Estimated by a model fitted to DFT

We ran surrogate hybrid DFT (HSE06) on the complex formed by As on the O site and F on the O site in HfZrO$_{4}$ (space group No. 7) (ordered mixed crystal) and found that its binding energy E$_{b}$ for neutral defects (positive = bound) is 3.24 eV.

When the complex formed by I on the O site and N on the O site in C-type Y$_{2}$O$_{3}$ is calculated with ML-hybrid DFT (HSE06) (remark: shallow levels aren't counted), the (+3/+2) defect level above the top of the valence band is 1.56 eV.

When the complex formed by Be on the Ge site and F on the O site in alpha-quartz GeO$_{2}$ is calculated with ML-hybrid DFT (HSE06) (remark: shallow levels aren't counted), the (+1/0) defect level above the top of the valence band is 1.53 eV.

When the complex formed by C on the O site and Fe on the Al site in α-Al$_{2}$O$_{3}$ (space group No. 167) is calculated with surrogate hybrid DFT (HSE06), the binding energy E$_{b}$ for (C$_\text{O}$–Fe$_\text{Al}$)$^{+3}$ formed from C$_\text{O}^{+3}$ + Fe$_\text{Al}^{0}$ (positive = bound) is 1.52 eV.